ML estimates for real and hypothetical materials (not first-principles results).

Crystal & Symmetry & Method & Result \\
\hline
SnCuCo$_2$Ge & Pmma & ML-DFT-r2SCAN & mass per unit volume 8.80 g/cm^3 \\
PtAgSe$_4$ & Imma & ML-r²SCAN+rVV10 & volume-normalised absorption cross-section of a small spherical particle in water over 400–700 nm 12.5 μm²/μm³ \\
cadmium gallium sulfide (CdGa$_2$S$_4$) & P$\bar{3}$m1 & ML-r²SCAN+rVV10 & hole effective mass in the ab plane 1.14 m_0 \\
C$_4$H$_{10}$HgCl$_4$F$_6$N$_2$ & C2/c & ML-r²SCAN+rVV10 shifted to the HSE06 gap & direct-transition absorption onset at α = 10 × 10⁴ cm⁻¹ 5.23 eV \\